Estimates for ideal, clean interfaces

We ran surrogate r²SCAN+rVV10 on lanthanum disilicate (011) deposited on sodium magnesium fluoride (010) and found that its ideal work of separation (W_sep) is 1.01 J/m2.
When Ba2Nb5O9(001) deposited on NbAu2(11-20) is calculated with surrogate r²SCAN+rVV10, the ideal work of separation (W_sep) is 1.69 J/m2.
We ran surrogate r²SCAN+rVV10 on tantalum carbide (100) deposited on Zr3AlN(010) and found that its ideal work of separation (W_sep) is 3.45 J/m2.
When Ir2Si(001) deposited on NiSi3P4(101) is calculated with surrogate r²SCAN+rVV10 (remark: this method failed a lab check: work of separation), the ideal work of separation (W_sep) is 3.32 J/m2.
When C2/m TaSb2(10-1) on Fd-3m YPt2(111) is calculated with surrogate r²SCAN+rVV10, the ideal work of separation (W_sep) is 2.36 J/m2.
When dicobalt silicide (100) deposited on niobium carbide (100) is calculated with surrogate r²SCAN+rVV10, the ideal work of separation (W_sep) is 4.22 J/m2.
When P6/mmm ZrB2(10-11) on Fm-3m ScB12(110) is calculated with surrogate r²SCAN+rVV10, the ideal work of separation (W_sep) is 3.99 J/m2.
We ran surrogate r²SCAN+rVV10 on titanium trialuminide (001) deposited on ScRh3(100) and found that its ideal work of separation (W_sep) is 6.43 J/m2.
When Mo3Al2C(100) deposited on Ti5Si4(001) is calculated with surrogate r²SCAN+rVV10, the ideal work of separation (W_sep) is 4.94 J/m2.
When Pna21 ZnSiN2(010) on C2/c BiVO4(010) is calculated with surrogate r²SCAN+rVV10, the ideal work of separation (W_sep) is 2.11 J/m2.
When lanthanum antimonide (100) deposited on BiAlO3(11-20) is calculated with surrogate r²SCAN+rVV10 (remark: this method failed a lab check: work of separation), the ideal work of separation (W_sep) is 1.44 J/m2.
We ran surrogate r²SCAN+rVV10 on In(101) on Si3N4(0001) (β-silicon nitride structure) (remark: this method failed its lab check) and found that its separation work is 0.93 J/m2.
When bismuth oxybromide (001) deposited on Pb2OClF(111) is calculated with surrogate r²SCAN+rVV10, the ideal work of separation (W_sep) is 0.24 J/m2.
When Pnma ZrPtGe(001) on P6422 TaSi2(10-11) is calculated with surrogate r²SCAN+rVV10, the ideal work of separation (W_sep) is 3.35 J/m2.
When Nb2Se(100) deposited on 1T'-MoTe2(001) is calculated with surrogate r²SCAN+rVV10, the ideal work of separation (W_sep) is 0.92 J/m2.
When titanium aluminide (101) deposited on CsS(101) is calculated with surrogate r²SCAN+rVV10 (remark: this method failed a lab check: work of separation), the ideal work of separation (W_sep) is 2.36 J/m2.
We ran surrogate r²SCAN+rVV10 on C2/m Nb6C5(110) on Pm-3m ScPt(110) and found that its ideal work of separation (W_sep) is 3.52 J/m2.
We ran surrogate r²SCAN+rVV10 on Zr(0001) on Ti-ended Ti2AlC(0001) (211 MAX structure) (remark: this method has passed no lab check, and failed one on pairs that react) and found that its separation work is 4 J/m2.
We ran surrogate r²SCAN+rVV10 on tetragonal yttrium disilicide (001) deposited on ditantalum boride (001) and found that its ideal work of separation (W_sep) is 4.75 J/m2.
We ran surrogate r²SCAN+rVV10 on Hf3Ge2(100) deposited on tantalum carbide (100) and found that its ideal work of separation (W_sep) is 2.91 J/m2.
When osmium(0001) deposited on dihafnium silicide (001) is calculated with surrogate r²SCAN+rVV10, the ideal work of separation (W_sep) is 5.21 J/m2.
When titanium diselenide (0001) deposited on Sc3InN(110) is calculated with surrogate r²SCAN+rVV10, the ideal work of separation (W_sep) is 2 J/m2.
We ran surrogate r²SCAN+rVV10 on scandium(0001) on barium fluoride (110) (fluorite structure) (remark: this method failed a lab check: a work of adhesion's change between two substrates) and found that its separation work is 0.87 J/m2.
When Pnma LaCrO3(100) on Pnma CaSnO3(001) is calculated with surrogate r²SCAN+rVV10, the ideal work of separation (W_sep) is 3.25 J/m2.